These calculated values have been blurred a little, so none is exact

At the approximate r2SCAN level, Cu-site Mn with an adjacent Cu vacancy in Cu (fcc) shows a migration enthalpy (in all three dimensions) of 0.48 eV.
At the approximate HSE06 level, the C_O-C_O complex in monoclinic ZrO2 (remark: a level of C_O–C_O may be missing) shows an energy released by the reaction C_O(-2) + C_O(-2) → C_O–C_O(-4) of -0.68 eV.
At the approximate HSE06 level, vacancy-assisted As on N sites (with V_N) with charge +1 in Si2N2O (space group Cmc21) (orthorhombic) (remark: The program warned of excitonic_instability at the lowest form or on the highest hop, so an electronic state may not be the lowest; At the highest saddle the closed shell isn't the lowest electronic state) shows a diffusion barrier (along [0 0 1]) of 4.1 eV.
At the approximate HSE06 level, an interstitial F atom in the first coordination shell of the Sr_Hf substitutional defect in monoclinic HfO2 (space group P21/c) (remark: Sr_Hf–F_i can rearrange into a lower defect; F_i can rearrange into a lower defect) shows a binding energy (positive if they attract) (Sr_Hf(-2) + F_i(-1) → Sr_Hf–F_i(-3)) of -0.07 eV.
According to approximate HSE06, interstitial Ge [0] in SiC (4H) has a migration barrier (within the (0 0 1) plane) of 1.6 eV.
According to approximate HSE06, O on Se's site next to a vacancy of W in bulk 2H-WSe2 has a binding energy for O_Se(0) + v_W(-2) → O_Se–v_W(-2) of 0.61 eV.
According to approximate HSE06, C at a Ga site paired with Sc on the Ga site in hexagonal GaN has a +1/0 charge-state transition energy above the VBM of 2.86 eV.
At the approximate HSE06 level, Al(i) with charge +1 in GaAs (zinc-blende) shows a hopping barrier for long-range diffusion (in all three dimensions) of 1.53 eV.
At the approximate HSE06 level, the C_Al-Zn_Al pair in alpha-Al2O3 shows a (+2/+1) level measured from the valence band maximum of 0.19 eV.
According to approximate HSE06, the nearest-neighbour configuration of the F monovacancy and a single La atom replacing Ca in cubic CaF2 has a ε(0/-1) above the valence band maximum of 9 eV.
At the approximate r2SCAN level, Sn(Si) diffusing via V(Si), q = 0 in Si (diamond-cubic) (remark: In r2SCAN, at the lowest form, the triplet lies only +0.04 eV from the closed shell before it relaxes, and it has a path only in the smaller cell) shows a rate-limiting migration barrier (in all three dimensions) of 1.18 eV.
According to approximate r2SCAN, Cu migration by the vacancy mechanism in ZnS (space group F-43m) (zinc-blende, on Zn's site, paired with a vacancy of Zn, charge -2, unpaired electrons: 1) has a migration barrier (in all three dimensions) of 1.14 eV.
According to approximate HSE06, a single Li interstitial directly beside C occupying one O site in alpha-quartz SiO2 has a E_B (neutral) of 3.91 eV.
According to approximate HSE06, a Zn atom occupying an In site beside Si at an In site in zinc-blende InP (space group F-43m) has an equilibrium binding energy at the valence band's top of 0.31 eV.
According to approximate HSE06, the Hf_Al-V_N complex in wurtzite AlN has a ε(+1/0) above the valence band maximum of 3.49 eV.
At the approximate HSE06 level, N on O's site in bixbyite In2O3 shows a charge transition level (+3/+2) below the conduction band minimum of 0.94 eV.